Machine-learning estimates, not calculations

ML-HSE06 gives the In interstitial in charge state +1 in monoclinic HfO2 a rate-limiting migration barrier of 2.2 eV.